Neural-network predictions (not calculations)

When CuAu$_{3}$(110) on top of CdCN$_{2}$(01-12) is calculated with ML-r2SCAN+rVV10 (remark: this method failed a lab check), the ideal work of separation is 1.04 J/m². We ran ML-r2SCAN+rVV10 on V(100) on top of BaSnO$_{3}$(100) (remark: this method failed a lab check) and found that its ideal work of separation is 4.12 J/m². We ran ML-r2SCAN+rVV10 on I4/mcm CoSn2(101) on P42/mnm TiO2(110) (remark: this method failed a lab check) and found that its ideal work of separation is 0.63 J/m². We ran ML-r2SCAN+rVV10 on NdTe(100) on top of CdTe(110) (remark: this method failed a lab check) and found that its ideal work of separation is 0.66 J/m². We ran ML-r2SCAN+rVV10 on LaLuO$_{3}$(100) on top of BaSrTi$_{2}$O$_{6}$(100) [perovskite (110)] (remark: this method failed a lab check) and found that its ideal work of separation is 2.78 J/m². When La$_{2}$O$_{2}$Te(101) on top of Zr$_{2}$Se(100) is calculated with ML-r2SCAN+rVV10 (remark: this method failed a lab check), the ideal work of separation is 0.89 J/m². We ran ML-r2SCAN+rVV10 on I-42d CdGeAs2(100) on Fm-3m YH2(111) (remark: this method failed a lab check) and found that its ideal work of separation is 1.41 J/m². We ran ML-r2SCAN+rVV10 on Fm-3m Ca(110) on R-3m CaCN2(01-12), fit 2 (remark: this method failed a lab check) and found that its ideal work of separation is 0.53 J/m². We ran ML-r2SCAN+rVV10 on W$_{5}$Si$_{3}$(101) on top of GaAs(110) (remark: this method failed a lab check) and found that its ideal work of separation is 2.24 J/m². We ran ML-r2SCAN+rVV10 on Ca$_{2}$ZnN$_{2}$(001) on top of BaSe$_{3}$(001), lattice match 2 (remark: this method failed a lab check) and found that its ideal work of separation is 0.70 J/m². When Tm(10-11) on top of Y$_{3}$TaO$_{7}$(010) is calculated with ML-r2SCAN+rVV10 (remark: this method failed a lab check), the ideal work of separation is 1.98 J/m². We ran ML-r2SCAN+rVV10 on P63/mmc Hf2S(10-12) on Fm-3m CoSi2(110) (remark: this method failed a lab check) and found that its ideal work of separation is 3.92 J/m². We ran ML-r2SCAN+rVV10 on monoclinic HfZrO$_{4}$(001) [ferroelectric hafnia (100)] on top of Ta$_{2}$AlC(0001) (remark: this method failed a lab check) and found that its ideal work of separation is 3.18 J/m². When Fm-3m Au(111) on I-42m Cu2HgSiTe4(110) is calculated with ML-r2SCAN+rVV10 (remark: this method failed a lab check), the ideal work of separation is 1.09 J/m². We ran ML-r2SCAN+rVV10 on TiSi(110) on top of FeAs$_{2}$(010) (remark: this method failed a lab check) and found that its ideal work of separation is 1.99 J/m². When Fm-3m LaS(100) on Fm-3m CdO(100) is calculated with ML-r2SCAN+rVV10 (remark: this method failed a lab check), the ideal work of separation is 1.70 J/m². We ran ML-r2SCAN+rVV10 on Si(110) on top of TiGa$_{3}$(001) (remark: this method failed a lab check) and found that its ideal work of separation is 2.80 J/m². We ran ML-r2SCAN+rVV10 on Nb$_{3}$Al$_{2}$C(100) on top of MgAu(110) (remark: this method failed a lab check) and found that its ideal work of separation is 2.47 J/m². We ran ML-r2SCAN+rVV10 on LaOF(001) on top of PbS(100) (remark: this method failed a lab check) and found that its ideal work of separation is 0.77 J/m². When Ga$_{2}$AsP(100) [zincblende (110)] on top of SnO$_{2}$(100) is calculated with ML-r2SCAN+rVV10 (remark: this method failed a lab check), the ideal work of separation is 1.00 J/m². We ran ML-r2SCAN+rVV10 on Na(100) on top of Si$_{2}$CN$_{4}$(100) (remark: this method failed a lab check) and found that its ideal work of separation is 0.98 J/m². We ran ML-r2SCAN+rVV10 on Fm-3m Co(111) on Fm-3m VN(100) (remark: this method failed a lab check) and found that its ideal work of separation is 2.59 J/m². When NdCuS$_{2}$(001) on top of CuPN$_{2}$(110) is calculated with ML-r2SCAN+rVV10 (remark: this method failed a lab check), the ideal work of separation is 1.20 J/m². We ran ML-r2SCAN+rVV10 on Nb(100) on top of ZnSnSb$_{2}$(110) (remark: this method failed a lab check) and found that its ideal work of separation is 2.71 J/m². When P42/mnm MoO2(101) on Fm-3m PbSe(100) is calculated with ML-r2SCAN+rVV10 (remark: this method failed a lab check), the ideal work of separation is 0.85 J/m². We ran ML-r2SCAN+rVV10 on FeSe$_{2}$(101) on top of AgCuS(110), lattice match 2 (remark: this method failed a lab check) and found that its ideal work of separation is 0.79 J/m². We ran ML-r2SCAN+rVV10 on ZrC(100) on top of Si(100) (remark: this method failed a lab check) and found that its ideal work of separation is 2.01 J/m². We ran ML-r2SCAN+rVV10 on Nb$_{6}$C$_{5}$(11-1) on top of Pd$_{3}$P$_{2}$S$_{8}$(0001) (remark: this method failed a lab check) and found that its ideal work of separation is 1.93 J/m². We ran ML-r2SCAN+rVV10 on ScNbO$_{4}$(010) on top of BaHBr(001) (remark: this method failed a lab check) and found that its ideal work of separation is 0.45 J/m². We ran ML-r2SCAN+rVV10 on I4/mcm Co2B(101) on P63mc CdS(0001)A (remark: this method failed a lab check) and found that its ideal work of separation is 1.84 J/m². We ran ML-r2SCAN+rVV10 on Nd$_{2}$O$_{2}$Se(0001) on top of OsAl$_{2}$(101) (remark: this method failed a lab check) and found that its ideal work of separation is 1.71 J/m². When hexagonal NbN(10-12) on top of Ni$_{3}$Se$_{2}$(10-11) is calculated with ML-r2SCAN+rVV10 (remark: this method failed a lab check), the ideal work of separation is 2.97 J/m².